Estimates, from a fitted model

# ML-estimated band gap [eV]; ML-estimated static dielectric constant
Sr6V4S11O5 (Pnma), 1.56 12.2
Ag2BaSiTe4, 1.30 12.8
Li1.96Ca0.04ZnGe, 1.08 20.9
Ba3Ru2BiO8.92Cl0.08, 0.59 30.4
In0.98BAs0.02O3, 4.29 10.1
SrZn2In2N4 (Cm), 1.48 18.7
SbOBr, 2.99 29.3
P3H9O5N, 6.56 4.49
TiRb4Te4, 1.86 7.1
In1.85Cu0.1Se2.9, 1.41 13.8
La4ICl3O4, 5.21 13.9
La2PNiO6, 3.49 16.3
FeCl3O3, 2.15 6.5
La0.4O7Si2Y1.6, 6.98 9.7
Zn0.4Hg0.6Te, 0.50 15.5
Tb2Te3 (Pnma), 0.87 21.4
PrKGeS4, 3.16 11.5
Se0.25Te0.75, 0.66 32.6
Sr3P2S8, 3.49 10.1
CsCu0.08Li0.92ZnS2 (I4/mmm), 3.22 9.3
Sr3V1.94P0.06O8, 3.75 11.7
Be4Te7, 1.26 14.0
Ru2Sr2S2O11, 1.66 9.6
Ba0.73Sr0.27H2S2, 3.69 9.1
Fe0.5B0.5N, 1.53 14.5
Rb1.9Cs0.1W2O7, 3.54 22.2
RbCl0.95Br0.05 (Pm-3m), 8.16 5.01
NaZn2InTe4 (I-42m), 1.68 10.6
CoY2Ba2Se4S2, 1.44 14.6
InPb3S4Cl, 1.69 55
NaFe1.3V0.7PO12S2, 2.25 8.1
CuRh0.94Mn0.06O2, 1.97 10.8